TlLaO₄ [P2₁/c] by ML-r2SCAN, quasi-harmonic to first order -> direction-averaged linear expansion coefficient α_L(300 K) computed with the r2SCAN functional 7.6 10⁻⁶/K
Al₇FeO₁₂ [C2/c] by ML-DFT (r2SCAN) -> average linear thermal expansion coefficient at 300 K 5.2 10⁻⁶/K
MgLa₂S₄ [Fd3̄m] by ML-r2SCAN, quasi-harmonic to first order -> direction-averaged linear expansion coefficient α_L(300 K) computed with the r2SCAN functional 7.4 10⁻⁶/K
Mn₂Fe₃P₉ [Pcc2] by ML-DFT (r2SCAN) -> average linear thermal expansion coefficient at 300 K 7.4 10⁻⁶/K
CrNi₆In₅ [Cmmm] by ML-r2SCAN, quasi-harmonic to first order -> direction-averaged linear expansion coefficient α_L(300 K) computed with the r2SCAN functional 15.5 10⁻⁶/K
Mg₂RhAl₃ [P6₃/mmc] by ML-r2SCAN, quasi-harmonic to first order -> direction-averaged linear expansion coefficient α_L(300 K) computed with the r2SCAN functional 12.9 10⁻⁶/K
Ca₂Ta₃B₂W [Pmmn] by ML-r2SCAN, quasi-harmonic to first order -> direction-averaged linear expansion coefficient α_L(300 K) computed with the r2SCAN functional 8.1 10⁻⁶/K
Fe₂N [Pnnm] by ML-DFT (r2SCAN) -> average linear thermal expansion coefficient at 300 K 12.8 10⁻⁶/K
Mg2SiN [Ibam] by ML-r2SCAN, quasi-harmonic to first order -> direction-averaged linear expansion coefficient α_L(300 K) computed with the r2SCAN functional 12.1 10⁻⁶/K
AuCa₂ [Pbca] by ML-r2SCAN, quasi-harmonic to first order -> direction-averaged linear expansion coefficient α_L(300 K) computed with the r2SCAN functional 16.1 10⁻⁶/K
Al₂SeO₆ [P4₂/mnm] by ML-r2SCAN, quasi-harmonic to first order -> direction-averaged linear expansion coefficient α_L(300 K) computed with the r2SCAN functional 5.5 10⁻⁶/K
Zn₆Ga₃Re₄W₈ [P4/nmm] by ML-r2SCAN, quasi-harmonic to first order -> direction-averaged linear expansion coefficient α_L(300 K) computed with the r2SCAN functional 7.8 10⁻⁶/K